Estimated by a model fitted to DFT

When cubic MgPd(111) on top of α-Ti<sub>3</sub>SiC<sub>2</sub>(0001) is calculated with ML-r2SCAN+rVV10, the work of separation is 3.48 J/m².